Estimates, from a fitted model

Columns: ML-estimated Debye temperature [K]; ML-estimated enthalpy of formation [eV atom⁻¹]; ML-estimated coefficient of thermal conductivity [W/(m K)]; ML-estimated linear thermal expansion coefficient [ppm/K]; ML-estimated T_m [K]
Hf3Sb7, 256 -0.52 9 11.7 1570
SrNi3C2, 354 -0.10 15 12.0 1466
SrBeO2 [P4/mmm, No. 123], 531 -3.08 5.1 10.7 1988
SrGa0.58Al0.42Ge, 280 -0.56 12 15.4 1270
Hf3ReC2, 385 -0.87 22 6.2 3068
Zr0.09Nb0.91, 251 -0.03 23 8.0 2379
ZrNbF, 376 -1.68 20 8.7 1859
BaSnPF [P4/nmm, No. 129], 246 -1.88 2.1 16.8 1196